Estimates from a network trained on simulations for known or invented materials (not calculations)

ML-DD-RSH-CAM gives an O vacancy defect in C14Na13F5O5 in P-1 (remark: further charges may be stable) a transition level ε(0/+) measured from the VBM of 2.7 eV.
ML-DD-RSH-CAM predicts that P on Si's site in Sc2Si2O7 in C2/m (remark: further charges may be stable) has a transition level ε(0/+) measured from the VBM of 7.1 eV.
ML-HSE06 hybrid DFT gives a Se-on-Zn antisite defect in ordered ZnSe0.5S0.5 in Cm (remark: further charges may be stable) a transition level ε(0/+) measured from the VBM of 0.7 eV.
ML-HSE06 hybrid DFT predicts that interstitial O in Cd5Ge3O11 in P-1 (remark: further charges may be stable) has a transition level ε(0/+) measured from the VBM of 1.0 eV.
ML-r²SCAN with HSE06 band edges gives an O atom occupying a N lattice site in MgHfN2 in I4_1/amd (remark: further charges may be stable) a transition level ε(0/+) measured from the VBM of 1.8 eV.
ML-r²SCAN with HSE06 band edges gives O vacancy in SrAl2O4 in Pnma (remark: further charges may be stable) a transition level ε(0/+) measured from the VBM of 4.3 eV.
ML-HSE06 hybrid DFT predicts that F on O's site in LiNbO2 in R3m (remark: further charges may be stable) has a transition level ε(0/+) measured from the VBM of 1.3 eV.
ML-HSE06 hybrid DFT predicts that a Si atom occupying a Ga lattice site in ordered In1.75Ga0.25O3 in C2/c (remark: further charges may be stable) has a transition level ε(0/+) measured from the VBM of 2.7 eV.
ML-r²SCAN with HSE06 band edges predicts that a Sn atom occupying a Bi lattice site in Ba2Bi2O5 in P2_1/c (remark: further charges may be stable) has a transition level ε(0/+) measured from the VBM of 1.6 eV.
ML-HSE06 hybrid DFT predicts that Ge vacancy in Ca3GaGe4P9 in P21/c (remark: further charges may be stable) has a transition level ε(0/+) measured from the VBM of 0.3 eV.
ML-DD-RSH-CAM predicts that a Te vacancy defect in YMnInTe3 in Pnma (remark: further charges may be stable) has a transition level ε(0/+) measured from the VBM of 0.7 eV.
ML-HSE06 hybrid DFT predicts that an O vacancy defect in Sc3Ga5O12 in Ia-3d (remark: further charges may be stable) has a transition level ε(0/+) measured from the VBM of 3.0 eV.
ML-HSE06 hybrid DFT gives a F atom occupying a Se lattice site in ScSiSe3 in R-3 (remark: further charges may be stable) a transition level ε(0/+) measured from the VBM of 1.8 eV.
ML-HSE06 hybrid DFT predicts that the Zr self-interstitial in zirconium(IV) oxide (ZrO2) in P4_2/nmc (remark: further charges may be stable) has a transition level ε(0/+) measured from the VBM of 4.4 eV.
ML-r²SCAN with HSE06 band edges gives Cl on O's site in MgGa2O4 in Imma (remark: further charges may be stable) a transition level ε(0/+) measured from the VBM of 4.5 eV.
ML-DD-RSH-CAM predicts that S on F's site in LiTaF6 in R-3 (remark: further charges may be stable) has a transition level ε(0/+) measured from the VBM of 6.5 eV.
ML-r²SCAN with HSE06 band edges gives an O vacancy defect in gallium oxide chloride (GaOCl) in P-6m2 (remark: further charges may be stable) a transition level ε(0/+) measured from the VBM of 2.2 eV.
ML-DD-RSH-CAM predicts that a H vacancy defect in K6Cd3SiH14 in P2_1/m (remark: further charges may be stable) has a transition level ε(0/+) measured from the VBM of 3.0 eV.
ML-HSE06 hybrid DFT predicts that Ir vacancy in IrAsSe in P213 (remark: further charges may be stable) has a transition level ε(0/+) measured from the VBM of 0.6 eV.
ML-DD-RSH-CAM predicts that Zr on Y's site in LaY7O12 in C2/c (remark: further charges may be stable) has a transition level ε(0/+) measured from the VBM of 6.1 eV.
ML-r²SCAN+rVV10 with HSE06 band edges predicts that Br on S's site in CaS3 in P-421m (remark: further charges may be stable) has a transition level ε(0/+) measured from the VBM of 0.9 eV.
ML-HSE06 hybrid DFT predicts that Zr on La's site in LaLuO3 in Pnma (remark: further charges may be stable) has a transition level ε(0/+) measured from the VBM of 4.9 eV.
ML-r²SCAN with HSE06 band edges predicts that the H interstitial in YSc3Se6 in P2_1/m (remark: further charges may be stable) has a transition level ε(0/+) measured from the VBM of 1.1 eV.
ML-r²SCAN with HSE06 band edges gives the O self-interstitial in Mg2(SO4)S in P2_1/c (remark: further charges may be stable) a transition level ε(0/+) measured from the VBM of 0.6 eV.
ML-HSE06 hybrid DFT gives interstitial Ba in C8H16Ba2O14 in P-1 (remark: further charges may be stable) a transition level ε(0/+) measured from the VBM of 4.8 eV.
ML-HSE06 hybrid DFT gives the Zn self-interstitial in Zn10BiSbAs4S24 in C222 (remark: further charges may be stable) a transition level ε(0/+) measured from the VBM of 1.3 eV.
ML-r²SCAN with HSE06 band edges predicts that a vanadium atom occupying a Ge lattice site in Y3CuGeS7 in P6_3 (remark: further charges may be stable) has a transition level ε(0/+) measured from the VBM of 0.9 eV.
ML-r²SCAN with HSE06 band edges gives a C atom occupying a Cu lattice site in Ba2CuZr3F20 in Pm (remark: further charges may be stable) a transition level ε(0/+) measured from the VBM of 2.2 eV.
ML-HSE06 hybrid DFT gives a Mg atom occupying a Cu lattice site in CuZn2InS4 in I-42m (remark: further charges may be stable) a transition level ε(0/+) measured from the VBM of 2.0 eV.
ML-HSE06 hybrid DFT predicts that a Ga-on-Cd antisite defect in CdGa4As4S in Cm (remark: further charges may be stable) has a transition level ε(0/+) measured from the VBM of 1.3 eV.
ML-r²SCAN with HSE06 band edges gives an O vacancy defect in YGa3O6 in P2_1/m (remark: further charges may be stable) a transition level ε(0/+) measured from the VBM of 3.3 eV.
ML-r²SCAN+rVV10 with HSE06 band edges predicts that Fe on Zn's site in Mg2ZnCdTe4 in Cmcm (remark: further charges may be stable) has a transition level ε(0/+) measured from the VBM of 0.4 eV.